Surrogate-model predictions

Task: estimate the ML-predicted r2SCAN+rVV10 result for TiH2(112) [I4/mmm] covered by Ta3S2(010) [Aem2].
Answer: work per unit area to separate the interface into two free surfaces 1.4 J m-2

Task: estimate the ML-predicted r2SCAN+rVV10 result for Cu(001) on top of orthorhombic perovskite-type NaTaO3(001) (remark: this method failed a lab check: a work of adhesion's change between two substrates).
Answer: reversible work per unit area to separate the interface into two free surfaces 0.9 J m-2